Machine-learning estimates for known or invented materials.

crystal, space group, theory, remark, highest Γ-point phonon frequency [cm^-1]
Mo₃N₄, Pm3̄m, ML-r2SCAN, without LO-TO splitting, 601
BiSb(BO3)2, R-3, ML-r2SCAN, without LO-TO splitting, 1206
Fe₃Ga₆Rb₉As₂S₁₅, R32, ML-r2SCAN+rVV10, without LO-TO splitting, 401
VRh₂KO₆, Cmc2₁, ML-r2SCAN, without LO-TO splitting, 850
KCr2Re3O14, Pnma, ML-r2SCAN, without LO-TO splitting, 1021
MnWP₂O₈, P2₁/m, ML-PBEsol+U, without LO-TO splitting, 1239
Mg2V2Zn2Ni2O11, R-3m, ML-r2SCAN+U, without LO-TO splitting, 862
MgZrO₃, P2₁/m, ML-r2SCAN+rVV10, without LO-TO splitting, 762